Note: every value here is a machine-learned estimate of the named method's result; none was calculated or measured. Some random noise has been added.

Checked the estimated r2SCAN+rVV10 work of adhesion (energy per area to part the interface into relaxed surfaces, leaving the impurity where the energy is lower) for Cu(111)/RuO2(100) (rutile structure) with Cl at an areal density of 2.7 nm^-2 between film and substrate (remark: this method has passed no lab check, and failed one on pairs that react) and got 1.25 J/m2.
The neutral-pair binding energy (positive when the pair is more stable than its separate neutral parts) obtained with estimated HSE06 for an extra N atom between lattice sites adjacent to interstitial Fe in Si (Fd-3m) is 1.26 eV.
The entry for an interface between amorphous Hf0.9Si0.1O1.45N0.36 and SiGe(001) containing the B-on-Si substitution (remark: an idealized interface; a learned potential made the glass) records the estimated r2SCAN interface segregation energy (lowest-energy interface site minus semiconductor bulk site) as -0.6 eV.
Applied to the Mo(110)/Sr-ended SrHfO3(101) (orthorhombic perovskite structure) stack with 12.1 atoms of B per square nanometre between the layers (remark: this method failed a lab check: a work of adhesion's change between two substrates), estimated r2SCAN+rVV10 gives the work of separation after relaxation as about 2.04 J/m2.
Modelling Pt at an interstitial site as a nearest neighbour of an extra Ru atom between lattice sites in zinc-blende ZnS with estimated HSE06, one finds that the pair stabilization energy (energy saved by combining two neutral defects into a neutral complex) is about 1.6 eV.
The binding energy (cost of moving the two defects far apart, all species neutral) obtained with estimated HSE06 for Au on the Ge sublattice and a substitutional C atom side by side in Ge (Fd-3m) is about 0.0 eV.
For a system consisting of interstitial W at the plane of contact between Sb and Ge(110) (remark: an idealized interface), the estimated r2SCAN dopant segregation energy is -1.52 eV.
Using estimated r2SCAN, we find that the segregation energy per dopant atom for a single Ti interstitial at the Ge(111) face beneath a layer of PtSi (MnP type) (remark: an idealized interface) is -2.4 eV.
The relaxed work of separation that estimated r2SCAN assigns to Pd(111) on Ti-ended TiB2(0001) (aluminium diboride structure) with 1.3e15 P atoms per square centimetre where the two meet (remark: not checked against measurements) is 2.8 J/m2.
As for a substitutional Al atom placed at the LaGe-on-Si(001) interface (remark: an idealized interface), the energy of segregation (dopant at the optimal interface site minus dopant in the semiconductor) with estimated r2SCAN comes out at -1.16 eV.
Our estimated HSE06 estimate of the neutral-pair binding energy (positive when the pair is more stable than its separate neutral parts) for the 1NN complex of one Al atom adsorbed on the sheet with Ba substituting for Mo in monolayer MoS2 is 2.0 eV.
At the estimated r2SCAN level, the separation energy per unit area (after relaxation, impurity kept on the side that minimizes the energy) for the interface between In(101) and tetragonal zirconia-type HfO2(101) containing 1.2e15 atoms/cm² of F (remark: not checked against measurements) is 0.9 J/m2.
The estimated r2SCAN number for the interface segregation energy (referenced to the dopant inside the semiconductor, negative if the best interface site attracts it) of a single Ga atom replacing Si at the interface that Si(110) forms with ZrSi (remark: an idealized interface) is about -0.5 eV.
Estimated work of adhesion (energy per area to part the interface into relaxed surfaces, leaving the impurity where the energy is lower) for the Pb(001)/β-YF3-type YF3(001) interface with a sheet density of 1.1e15 Mn atoms per cm² (remark: this method failed a lab check: a work of adhesion's change between two substrates) (estimated r2SCAN+rVV10): 0.5 J/m2.
The pairwise binding energy that estimated HSE06 assigns to the Ba_Sr substitutional defect immediately neighbouring a vacancy on the O sublattice in SrTiO3 (remark: all defects neutral) is 0.29 eV.
The overall binding energy that estimated HSE06 assigns to the MgAs3V complex in Ge (Fd-3m) (remark: all defects neutral) is 6.7 eV.
Modelling a single B interstitial at the junction of amorphous SiO2 and SiGe3(001) (remark: an idealized interface; a learned potential made the glass) with estimated r2SCAN, one finds that the interface segregation energy (lowest-energy interface site minus semiconductor bulk site) is -3.77 eV.
[estimated r2SCAN] The work of adhesion (energy per area to part the interface into relaxed surfaces, leaving the impurity where the energy is lower) for IrO2(110) (rutile structure) covered first with 3/4 ML of F and then with Pt(001) (remark: not checked against measurements) is 1.1 J/m².
